LaOF (P4/nmm), Co on La's site by ML-HSE (remark: further charges may be stable) => transition level above valence band (+1/0) 0.95 eV
chalcopyrite BeGeP2, P monovacancy by ML-r²SCAN with HSE06 band edges (remark: further charges may be stable) => transition level above valence band (+1/0) 0.54 eV
lithium orthoantimonate (I-43m), Fe dopant on a Sb site by ML-DD-RSH-CAM (remark: further charges may be stable) => transition level above valence band (+1/0) 1.29 eV
NaP7 (I41/acd), Na antisite on the P site by ML-DD-RSH-CAM (remark: further charges may be stable) => transition level above valence band (+1/0) 0.74 eV
ScN (Fm-3m), Fe on Sc's site by ML-r²SCAN with HSE06 band edges (remark: further charges may be stable) => transition level above valence band (+1/0) 0.23 eV
CsScO(CN2) (P4/nmm), O monovacancy by ML-r²SCAN with HSE06 band edges (remark: further charges may be stable) => transition level above valence band (+1/0) 2.81 eV
HoCuS2 (Pnma), Zr dopant on a Ho site by ML-HSE (remark: further charges may be stable; 4f levels left out) => transition level above valence band (+1/0) 1.80 eV
Zr2CoIrSb2 (I-42d), Se dopant on a Sb site by ML-r²SCAN with HSE06 band edges (remark: further charges may be stable) => transition level above valence band (+1/0) 1.46 eV
Ba2Ga6O11 (Pnnm), Fe dopant on a Ga site by ML-HSE (remark: further charges may be stable) => transition level above valence band (+1/0) 0.96 eV
YHfZr4GeNbO16 (P-42m), F dopant on an O site by ML-HSE (remark: further charges may be stable) => transition level above valence band (+1/0) 4.22 eV
MgCdGe2As4 (I-4), Ni dopant on a Cd site by ML-r²SCAN+rVV10 with HSE06 band edges (remark: further charges may be stable) => transition level above valence band (+1/0) 0.04 eV
AgZn2AlS4 (I-42m), P dopant on a S site by ML-HSE (remark: further charges may be stable) => transition level above valence band (+1/0) 0.33 eV
zinc sulfide (P3m1), Ho dopant on a Zn site by ML-HSE (remark: further charges may be stable; 4f levels left out) => transition level above valence band (+1/0) 3.36 eV
RbVO(P2O7) (P21/c), Pd dopant on a vanadium site by ML-HSE (remark: further charges may be stable) => transition level above valence band (+1/0) 0.77 eV
Li3Sc3TiS8 (R-3m), Al dopant on a Ti site by ML-HSE (remark: further charges may be stable) => transition level above valence band (+1/0) 0.16 eV
Cu3PSe3S (Cm), Zn dopant on a Cu site by ML-r²SCAN with HSE06 band edges (remark: further charges may be stable) => transition level above valence band (+1/0) 1.08 eV